Output of a DFT surrogate (not calculations):

formula & theory & remark & Schottky barrier Φ$_n$ [eV] \\
\hline
HfGa2 on AlP(001) & ML-r2SCAN with HSE06 band edges & this method failed a lab check & 0.50 \\
Pd/4H-SiC(000$\bar{1}$) stack & ML-r2SCAN with HSE06 band edges & this method failed a lab check & 1.10 \\
TaPd3 on InAlP2(001) & ML-r2SCAN with HSE06 band edges & this method failed a lab check & 1.10 \\
Gd3Si5 on GaN(10-10) & ML-r2SCAN with HSE06 band edges & this method failed a lab check; 4f levels left out & 0.74 \\
LaRh$_2$/AlN(000$\bar{1}$) stack & ML-r2SCAN with HSE06 band edges & this method failed a lab check & 2.63 \\
PtTe on GaAs(001) & ML-r2SCAN with HSE06 band edges & this method failed a lab check & 0.88 \\
Nb$_3$Rh/In$_2$AsP(110) stack & ML-r2SCAN with HSE06 band edges & this method failed a lab check & -0.04 \\
NbIr/Ge(110) stack & ML-r2SCAN with HSE06 band edges & this method failed a lab check & 0.53 \\
HfCo/diamond(111) stack & ML-r2SCAN with HSE06 band edges & this method failed a lab check & 4.18 \\
Nb$_3$Ir/ZnO(10$\bar{1}$0) stack & ML-r2SCAN with HSE06 band edges & this method failed a lab check & -0.13 \\
AuPb$_2$/AlGaN$_2$(000$\bar{1}$) stack & ML-r2SCAN with HSE06 band edges & this method failed a lab check & 2.96 \\
Ti$_4$P$_3$/3C-SiC(100) stack & ML-r2SCAN with HSE06 band edges & this method failed a lab check & 0.35 \\
La$_2$Ni$_3$/Si(111) stack, with segregated Ge & ML-r2SCAN with HSE06 band edges & this method failed a lab check & 0.44 \\
Ta$_2$Si/Ga$_2$AsSb(001) stack & ML-r2SCAN with HSE06 band edges & this method failed a lab check & 0.13 \\
GdB$_6$/4H-SiC(0001) stack & ML-r2SCAN with HSE06 band edges & this method failed a lab check; 4f levels left out & 0.50 \\
TaPt2 on α-Ga2O3(0001) & ML-r2SCAN with HSE06 band edges & this method failed a lab check & 0.67 \\
TiAl/AlGaN$_2$(000$\bar{1}$) stack & ML-r2SCAN with HSE06 band edges & this method failed a lab check & 1.09 \\
NiSb/Si(110) stack, with segregated Sb & ML-r2SCAN with HSE06 band edges & this method failed a lab check & 0.38 \\
YTe/SiGe(110) stack & ML-r2SCAN with HSE06 band edges & this method failed a lab check & 0.75 \\
WC on N-terminated diamond(110) & ML-r2SCAN with HSE06 band edges & this method failed a lab check & 2.40 \\
ScCu$_2$Ga/c-BN(001) stack & ML-r2SCAN with HSE06 band edges & this method failed a lab check & 3.11 \\
ZrAs/c-BN(001) stack & ML-r2SCAN with HSE06 band edges & this method failed a lab check & 3.35 \\
ErAu/InP(110) stack & ML-r2SCAN with HSE06 band edges & this method failed a lab check; 4f levels left out & 0.12 \\
PdSb2 on GaN(0001) & ML-r2SCAN with HSE06 band edges & this method failed a lab check & 0.79 \\
ZrPd$_3$/β-Ga$_2$O$_3$($\bar{2}$01) stack & ML-r2SCAN with HSE06 band edges & this method failed a lab check & 0.10 \\
Fe on AlN(0001) & ML-r2SCAN with HSE06 band edges & this method failed a lab check & 2.78 \\
NbC/Si(111) stack, with segregated Au & ML-r2SCAN with HSE06 band edges & this method failed a lab check & 0.46 \\
Ca on β-Ga2O3(001) & ML-r2SCAN with HSE06 band edges & this method failed a lab check & -0.13 \\
Mg$_2$Er/c-BN(001) stack & ML-r2SCAN with HSE06 band edges & this method failed a lab check; 4f levels left out & 3.18 \\
Zr$_5$Ge$_3$/CdZnTe$_2$(001) stack & ML-r2SCAN with HSE06 band edges & this method failed a lab check & 0.71 \\
LaS on Si(001), with segregated In & ML-r2SCAN with HSE06 band edges & this method failed a lab check & 0.51 \\
PtIn$_2$/SiGe(100) stack & ML-r2SCAN with HSE06 band edges & this method failed a lab check & 0.83 \\